Approximate values: calculated results with some random noise added.

The approximate HSE06 hybrid DFT number for the metastable transition level above valence band (+1/0) of titanium-site iron in antiferrodistortive strontium titanium oxide (remark: sensitive to the host's soft mode; the perfect host can distort, which the reference lacks) is about 0.60 eV.
With approximate HSE06 (VASP, unrelaxed, k points: 2), the segregation energy from the bulk for substitutional P on Si site 3 (1 Ti, 2 Ge and 2 Si neighbors) in plane 2 of the amorphous Ti$_{0.62}$(Si,Ge)0.38/Si$_{0.5}$Ge$_{0.5}$ interface (sample 2) is about -0.6 eV.
Estimated migration barrier (within the (0 0 1) plane) for boron hopping between interstitial positions in lanthanum(III) oxide (P$\bar{3}$m1, hexagonal, q = +3) (remark: The lowest form's or the saddle's largest moves, in the smaller cell and then in HSE06, add up to over 0.8 Å, so HSE06's value is less sure) (approximate HSE06 hybrid DFT): about 1.52 eV.
Approximate r2SCAN meta-GGA predicts the lowest energy found relative to the nearest pair (charge +1, 4.91 Å apart) for zirconium-site yttrium neighboring a vacancy on the oxygen sublattice in monoclinic zirconium oxide to be 0.4 eV.
Result for the antimony impurity occupying silicon site 1 in plane 5, surrounded by 4 Si, at an amorphous Ti$_{0.50}$Si$_{0.50}$ contact on silicon (sample 14), approximate HSE06 (Ansatz, unrelaxed, k points: 2, spin orbit: False) level, segregation energy from the bulk: -0.29 eV.
For C on O's site next to Sr on Hf's site in HfO2 (Pca21) (remark: C_O–Sr_Hf(+5) has rearranged away from the named sites; C_O–Sr_Hf(+5) may not be converged; the host may rearrange around C_O(+6); C_O(+6) may not be converged), the binding energy (positive if they attract) (C_O(+6) + Sr_Hf(-1) → C_O–Sr_Hf(+5)) expected from approximate r2SCAN meta-GGA is about 2.20 eV.
Evaluating the lowest energy found relative to the nearest pair (charge +3, 3.22 Å apart) for aluminum-site silicon neighboring a vacancy on the oxygen sublattice in corundum (aluminium oxide) (remark: Si_Al–v_O can rearrange into a lower defect) with approximate r2SCAN meta-GGA gives 0.2 eV.
